A fitted model's guesses for materials that may not exist (not simulated directly).

According to ML-DFT-HSE06, the (10-1) surface of Cs3RbTi2Fe2S8 (space group P21) (from the bulk band edges) has an E_vac − E_VBM of 4.39 eV.
According to ML-r2SCAN with HSE06 band edges, V on Tb's site in Tb3CuSiSe7 (space group P63) (remark: further charges may be stable; 4f levels left out) has a (0/+) level relative to the valence band maximum of 0.22 eV.
At the ML-PBE0 level, orthorhombic cesium metatantalate (space group Pbcm) shows an electronic dielectric constant of 2.72.
At the ML model of a dielectric-dependent hybrid+SOC level, the interface of Ba0.5Sr0.5Sn0.5Ti0.5O3 with K0.5Na0.5Ta0.75Nb0.25O3, (001) orientation, at the in-plane lattice constant of Ca0.5Pb0.5Zr0.5Ge0.5O3 (remark: this method failed a lab check) shows a hole barrier from Ba0.5Sr0.5Sn0.5Ti0.5O3 into K0.5Na0.5Ta0.75Nb0.25O3 of -0.16 eV.
At the ML-DFT-r2SCAN level, a trigonal Fe7Ni2(01-12) slab (space group P-3m1) shows a work function φ of 4.50 eV.
At the ML-DFT-r2SCAN level, orthorhombic ScZr11Ga (space group C2221) shows a predicted Eg of 0.00 eV.
At the ML-r2SCAN+rVV10 level, amorphous Ta76Cu24 oxide (remark: a learned potential made the glass) shows a Young's modulus of elasticity of 91 GPa.
At the ML-r2SCAN+rVV10 level, niobium dissolved at low concentration in monoclinic elemental bismuth (space group C2/m) shows a heat of solution with respect to the pure elemental solute of 2.03 eV.
At the ML-DFT-HSE06 level, hexagonal RaGaFeO4 (space group P6322) shows an electronic dielectric constant of 3.41.
According to ML-r2SCAN+rVV10, cubic CeO2(111) deposited on rhombohedral Bi2Te2Se(0001) (remark: this method failed a lab check) has a work of interfacial separation of 0.30 J/m^2.
At the ML model of a dielectric-dependent hybrid+SOC level, the interface of PbHf0.75Ti0.25O3 with Ba0.5Sr0.5Hf0.25Ti0.75O3, (001) orientation, at the in-plane lattice constant of PbSnO3 (remark: this method failed a lab check) shows a hole barrier from PbHf0.75Ti0.25O3 into Ba0.5Sr0.5Hf0.25Ti0.75O3 of 0.71 eV.
According to ML-DFT-HSE06, an orthorhombic La2ZnS4(201) slab (space group Pnma) (from the bulk band edges) has an E_vac − E_VBM of 6.36 eV.
According to ML-HSE06+SOC, the interface of ZnS0.5625Te0.4375 with Zn0.6875Mg0.3125S, (110) orientation, at the in-plane lattice constant of GaAs (remark: this method failed a lab check) has an electron barrier from ZnS0.5625Te0.4375 into Zn0.6875Mg0.3125S of -0.17 eV.
At the ML-r2SCAN+rVV10 level, amorphous Ti59Si41 oxynitride with 9% N (remark: a learned potential made the glass) shows a formation energy relative to the pure elements of -2.96 eV atom⁻¹.
At the ML-DFT-r2SCAN level, Sr12Tb2Hf6Zr5TiO39 (space group I-4) shows an electronic dielectric constant of 4.25.
According to ML-r2SCAN+rVV10, a tetragonal Rb2HgSnS4(100) slab (space group I-42m) has an E_vac − E_VBM of 6.05 eV.
According to ML-r2SCAN+rVV10, 1T-PdTe2(0001) deposited on hexagonal Ru7B3(10-10) (remark: this method failed a lab check) has a work of interfacial separation of 2.56 J/m^2.
At the ML-r2SCAN+U level, triclinic Ta4VO12 (space group P1) shows a predicted Eg of 1.48 eV.
At the ML-DFT-r2SCAN level, crystalline Os3Tc on amorphous ZrO2, with 7 O/nm² at the interface (remark: a learned potential made the glass; this method failed a lab check) shows a WF_eff of 5.26 eV.
At the ML-DFT-r2SCAN level, gallium dissolved at low concentration in hexagonal elemental chromium (space group P63/mmc) shows a heat of solution with respect to the pure elemental solute of -0.34 eV.
According to ML-DFT-r2SCAN, monoclinic ordered AgTe0.5Se0.5S (space group Cc) has a me* of 0.59 m₀.
According to ML-r2SCAN+U and HSE06, rhombohedral Y3MoO6 (space group R-3) has a static εr of 11.3.
According to ML-DFT-r2SCAN, an orthorhombic La3CBi(010) slab (space group Pnma) has a surface energy γ of 0.73 J/m^2.
At the ML-DFT-r2SCAN level, a hexagonal Sc4Ni3SbAuC3(10-10) slab (space group P-6m2) shows a H adsorption energy (r2SCAN) of -0.83 eV.
At the ML-DFT-r2SCAN level, orthorhombic Mn3AlCu2Pd11 (space group Pmm2) shows a Drude plasma energy ħΩ_p of 3.77 eV.
At the ML-DFT-r2SCAN level, triclinic Tm4PdO7 (space group P-1) shows a heat of formation of -3.37 eV atom⁻¹.
According to ML-r2SCAN+rVV10 with HSE06 band edges, I41/amd TaBO4(110) on P-31m CdAs2O6(10-10) has a hole barrier from TaBO4 into CdAs2O6 of 0.83 eV.
According to ML-DFT-r2SCAN, tetragonal SnLa2Se4 (space group I-42d) has an electronic dielectric constant of 10.5.
According to ML-DFT-r2SCAN, monoclinic Rb2Zn3Hg2P4S14O2 (space group C2) has a heat of formation of -0.81 eV atom⁻¹.
At the ML-DFT-r2SCAN level, the (100) surface of Fe6GeP3Pd3Pt (space group Cmmm) shows a work function φ of 4.63 eV.
At the ML-r2SCAN+rVV10 level, a trigonal Tl4Sb2Se5(21-30) slab (space group P31m) shows a surface energy γ of 0.34 J/m^2.
According to ML-DFT-r2SCAN, orthorhombic Mg4Te7Sb6 (space group Cccm) has a heat of formation of -0.43 eV atom⁻¹.